Machine-learning estimates, not calculations

hexagonal GaN, Ta atom occupying a Ga site beside Hf substituting for Ga | estimated HSE06 (remark: shallow levels aren't counted) | +3/+2 ionization level above the VBM 1.95 eV
monoclinic HfO2 in P21/c, In on Hf's site next to interstitial N | surrogate HSE06 (remark: shallow levels aren't counted) | +1/0 charge-state transition energy above the VBM 2.34 eV
α-Al2O3, nearest-neighbour configuration of the C_Al substitutional defect and substitutional Mo on the Al site | ML-predicted HSE06 (remark: shallow levels aren't counted) | transition level for +2/+1 relative to the VBM 3.97 eV
diamond cubic Si in Fd-3m, complex of a beryllium atom at an interstitial site and an extra, interstitial iron atom | ML-HSE06 (remark: shallow levels aren't counted) | position of the +1/0 level above the VBM 0.85 eV
beta-Ga2O3 in C2/m, first-neighbour pair formed by the Ca-on-Ga substitution and Si at a site normally held by Ga | ML-estimated HSE06 (remark: shallow levels aren't counted) | position of the +1/0 level above the VBM 0.53 eV
HfZrO4 in Pc, Mn_Hf substitution next to interstitial Co, an ordered alloy | ML-predicted HSE06 (remark: shallow levels aren't counted) | (+1/0) level measured from the valence band maximum 2.47 eV
α-quartz SiO2, Se-on-O substitution paired with the H_i defect at nearest-neighbour distance | ML-HSE06 (remark: shallow levels aren't counted) | transition level above valence band (+1/-1) 5.06 eV
monoclinic ZrO2 in P21/c, complex of In substituting for Zr and substitutional Li on the Zr site at nearest-neighbour separation | ML-HSE06 (remark: shallow levels aren't counted) | thermodynamic -2/-4 level above the valence band 2.06 eV
4H-SiC in P63mc, Li_i interstitial beside P replacing a C atom | surrogate HSE06 (remark: shallow levels aren't counted) | transition level above valence band (+2/0) 2.51 eV
wurtzite AlN, Sc on the Al sublattice immediately neighbouring the Be-on-Al substitution | estimated HSE06 (remark: shallow levels aren't counted) | transition level above valence band (0/-1) 1.04 eV
2H-MoS2 in P63/mmc, Al_Mo-Na_i pair | ML-HSE06 (remark: shallow levels aren't counted) | thermodynamic -1/-2 level above the valence band 0.59 eV
SiGe, ordered as zinc blende (the real alloy is random), Co_i interstitial paired with a Co atom at an interstitial site | ML-estimated HSE06 (remark: shallow levels aren't counted) | ε(+1/0) above the valence band maximum 0.79 eV
B1 MgO, B on Mg's site next to interstitial Fe | ML-HSE06 (remark: shallow levels aren't counted) | location of ε(+1/0) above the valence band edge 5.52 eV